Surrogate-model predictions

Crystal  Functional  Remark  Work of separation [J/m²]
rutile-type RuO2(100)/chalcopyrite AgGaTe2(103) interface  ML-predicted r2SCAN+rVV10  this method failed a lab check: work of separation  1.1
body-centered cubic V(110)/hexagonal C(0001) interface  ML-predicted r2SCAN+rVV10  -  1.9
cubic CoAl(110)/hexagonal Ti3Se4(10-10) interface  ML-predicted r2SCAN+rVV10  -  1.7
hexagonal Ru(0001)/B2 LiTl(110) interface  ML-predicted r2SCAN+rVV10  -  2.8
CaCu5-type ThIr5(0001)/orthorhombic RuB2(100) interface  ML-predicted r2SCAN+rVV10  -  5.2
cubic SrO(100)/sulvanite-type Cu3VSe4(100) interface  ML-predicted r2SCAN+rVV10  -  1
orthorhombic AuSn4(010)/cubic Mg2Si(110) interface  ML-predicted r2SCAN+rVV10  this method failed a lab check: work of separation  1.1
cubic K2O(111)/trigonal MgBr2(0001) interface  ML-predicted r2SCAN+rVV10  -  0.2
hexagonal Hf5Ge3(10-10)/cubic LuS(100) interface  ML-predicted r2SCAN+rVV10  -  2.3
tetragonal Nb4O5(100)/tetragonal InGaP2(112) [zincblende (110)] interface  ML-predicted r2SCAN+rVV10  this method failed a lab check: work of separation  2.3
I4/mcm Ni2B(211) on Pm-3m HoHg(110)  ML-predicted r2SCAN+rVV10  -  3.2
cubic SrTiO3(110)/Nowotny–Juza LiZnP(110) interface  ML-predicted r2SCAN+rVV10  -  1.3